Surrogate-model predictions

AlN, tin–zirconium complex (Sn_Al–Zr_Al) by ML-estimated HSE06 (remark: shallow levels aren't counted) → transition level above valence band (0/-1) 4.63 eV
alpha-quartz GeO2, niobium–manganese complex (Nb_Ge–Mn_i) by estimated HSE06 → binding energy (positive if they attract) (Nb_Ge(+1) + Mn_i(+2) → Nb_Ge–Mn_i(+3)) -1.12 eV
monoclinic ZnGaInO4 [P2/m], beryllium–nitrogen complex (Be_i–N_i), ordered alloy by ML-predicted HSE06 → binding energy (positive if they attract) (Fermi level at the conduction band's bottom) 1.92 eV
diamond cubic Si [Fd-3m], interstitial Si next to interstitial Si by estimated HSE06 → binding energy (positive if they attract) (between neutral defects) 3.64 eV